To the reader: each result here is what a machine-learned model estimates the named functional would give, not a calculation or measurement. Some random noise has been added.

For an interstitial nitrogen atom at the plane of contact between Re and SiGe(110) (remark: an idealized interface), the interface segregation energy (referenced to the dopant inside the semiconductor, negative if the best interface site attracts it) at the surrogate DFT-r2SCAN level of theory is about -2.0 eV.
System: oxygen at an interstitial site at the interface of BeAu on Si(111) (remark: an idealized interface); functional: surrogate DFT-r2SCAN; segregation energy: about -0.4 eV.
Going by surrogate DFT-r2SCAN, the segregation energy for the a-Lu0.8Ti0.2O1.6/Si(100) heterointerface hosting one indium atom in place of a host Si atom (remark: an idealized interface; a learned potential made the glass) should be -0.4 eV.
Evaluating the interface segregation energy (referenced to the dopant inside the semiconductor, negative if the best interface site attracts it) for the nitrogen interstitial at the buried interface of Pd2Ge-covered Ge(111) (remark: an idealized interface) with surrogate DFT-r2SCAN gives -1.1 eV.
The table lists the surrogate DFT-r2SCAN interface segregation energy (referenced to the dopant inside the semiconductor, negative if the best interface site attracts it) for one aluminum atom in place of a host Si atom at an interface site in the Ag (fcc)/Si(110) stack (remark: an idealized interface) as -0.83 eV.
